A fitted model's guesses for possibly hypothetical materials (not first-principles results):

enargite Cu3AsS4(010)/tetragonal BaWO4(001) heterointerface by ML-r²SCAN+rVV10 with HSE06 band edges → VBO (Cu3AsS4 − BaWO4) 3.0 eV